| formula | space group | functional | remark | result |
|---|---|---|---|---|
| Er3NS3 | Pnma | ML-DFT (r2SCAN) | 4f levels left out | predicted E<sub>gap</sub> 1.8 eV |
| Sr (001) in contact with Mg-terminated KMgF<sub>3</sub> (001) | - | ML-r²SCAN+rVV10 with HSE06 band edges | - | barrier height Φ<sub>Bn</sub> 1.8 eV |